A fitted model's guesses for materials that may not exist.

an ML model of a dielectric-dependent hybrid + SOC gives PbSnO3/CaZrO3 on KTaO3(001) (remark: this method failed a lab check) a valence band offset ΔE$_v$ (positive if lower in CaZrO$_3$) of 0.89 eV.
an ML model of a dielectric-dependent hybrid + SOC gives the NaSbO$_3$/SrSnO$_3$ interface on NdGaO$_3$(001) (remark: this method failed a lab check) a valence band offset ΔE$_v$ (positive if lower in SrSnO$_3$) of -0.24 eV.
an ML model of a dielectric-dependent hybrid + SOC gives the La$_{0.5}$Bi$_{0.5}$InO$_3$/KTa$_{0.25}$Sb$_{0.75}$O$_3$ interface on Na$_{0.5}$Ag$_{0.5}$NbO$_3$(001) (remark: this method failed a lab check) a valence band offset ΔE$_v$ (positive if lower in KTa$_{0.25}$Sb$_{0.75}$O$_3$) of 1.54 eV.
an ML model of a dielectric-dependent hybrid + SOC gives the KTa$_{0.5}$Nb$_{0.5}$O$_3$/NaSbO$_3$ interface on KNbO$_3$(001) (remark: this method failed a lab check) a valence band offset ΔE$_v$ (positive if lower in NaSbO$_3$) of 0.47 eV.
an ML model of a dielectric-dependent hybrid + SOC gives the β-(Al$_{0.75}$Ga$_{0.25}$)$_2$O$_3$/β-Al$_{1.25}$In$_{0.25}$Ga$_{0.5}$O$_3$ interface on β-Al$_{1.25}$Ga$_{0.75}$O$_3$(010) (remark: this method failed a lab check) a valence band offset ΔE$_v$ (positive if lower in β-Al$_{1.25}$In$_{0.25}$Ga$_{0.5}$O$_3$) of -0.01 eV.
an ML model of a dielectric-dependent hybrid + SOC predicts that the SrHf$_{0.75}$Ti$_{0.25}$O$_3$/BaTiO$_3$ interface on LaInO$_3$(001) (remark: this method failed a lab check) has a valence band offset ΔE$_v$ (positive if lower in BaTiO$_3$) of -0.62 eV.
an ML model of a dielectric-dependent hybrid + SOC predicts that BaHf0.75Ti0.25O3/KTaO3 on PrScO3(001) (remark: this method failed a lab check) has a valence band offset ΔE$_v$ (positive if lower in KTaO$_3$) of -0.14 eV.
an ML model of a dielectric-dependent hybrid + SOC gives the CaZrO$_3$/Ba$_{0.5}$Pb$_{0.5}$TiO$_3$ interface on PrScO$_3$(001) (remark: this method failed a lab check) a valence band offset ΔE$_v$ (positive if lower in Ba$_{0.5}$Pb$_{0.5}$TiO$_3$) of -1.34 eV.
an ML model of a dielectric-dependent hybrid + SOC predicts that the LaAl$_{0.75}$Lu$_{0.25}$O$_3$/Ca$_{0.5}$Pb$_{0.5}$Sn$_{0.75}$Ge$_{0.25}$O$_3$ interface on SrTiO$_3$(001) (remark: this method failed a lab check) has a valence band offset ΔE$_v$ (positive if lower in Ca$_{0.5}$Pb$_{0.5}$Sn$_{0.75}$Ge$_{0.25}$O$_3$) of -0.54 eV.
an ML model of a dielectric-dependent hybrid + SOC predicts that the β-AlGaO$_3$/β-(Al$_{0.75}$In$_{0.25}$)$_2$O$_3$ interface on β-Al$_{1.25}$In$_{0.25}$Ga$_{0.5}$O$_3$($\bar{2}$01) (remark: this method failed a lab check) has a valence band offset ΔE$_v$ (positive if lower in β-Al$_{1.5}$In$_{0.5}$O$_3$) of -0.19 eV.
an ML model of a dielectric-dependent hybrid + SOC gives the NaSbO$_3$/LaScO$_3$ interface on KTaO$_3$(001) (remark: this method failed a lab check) a valence band offset ΔE$_v$ (positive if lower in LaScO$_3$) of -0.65 eV.
an ML model of a dielectric-dependent hybrid + SOC predicts that the K$_{0.5}$Na$_{0.5}$Ta$_{0.25}$Nb$_{0.75}$O$_3$/KTaO$_3$ interface on La$_{0.5}$Y$_{0.5}$Al$_{0.5}$Lu$_{0.5}$O$_3$(001) (remark: this method failed a lab check) has a valence band offset ΔE$_v$ (positive if lower in KTaO$_3$) of 0.16 eV.
an ML model of a dielectric-dependent hybrid + SOC gives the β-AlIn$_{0.25}$Ga$_{0.75}$O$_3$/β-Al$_{0.5}$In$_{0.25}$Ga$_{1.25}$O$_3$ interface on β-Lu$_2$O$_3$($\bar{2}$01) (remark: this method failed a lab check) a valence band offset ΔE$_v$ (positive if lower in β-Al$_{0.5}$In$_{0.25}$Ga$_{1.25}$O$_3$) of -0.19 eV.
an ML model of a dielectric-dependent hybrid + SOC predicts that the β-Al$_{0.75}$In$_{0.5}$Ga$_{0.75}$O$_3$/β-(In$_{0.125}$Ga$_{0.875}$)$_2$O$_3$ interface on β-Al$_{0.75}$Ga$_{1.25}$O$_3$(001) (remark: this method failed a lab check) has a valence band offset ΔE$_v$ (positive if lower in β-In$_{0.25}$Ga$_{1.75}$O$_3$) of 0.12 eV.
an ML model of a dielectric-dependent hybrid + SOC predicts that the β-Ga$_2$O$_3$/β-AlGaO$_3$ interface on β-Al$_{1.5}$In$_{0.25}$Ga$_{0.25}$O$_3$(010) (remark: this method failed a lab check) has a valence band offset ΔE$_v$ (positive if lower in β-AlGaO$_3$) of 0.01 eV.
an ML model of a dielectric-dependent hybrid + SOC predicts that BaZrO3/Ba0.5Ca0.5Zr0.25Hf0.75O3 on Sr0.5Pb0.5Zr0.75Sn0.25O3(001) (remark: this method failed a lab check) has a valence band offset ΔE$_v$ (positive if lower in Ba$_{0.5}$Ca$_{0.5}$Zr$_{0.25}$Hf$_{0.75}$O$_3$) of 0.10 eV.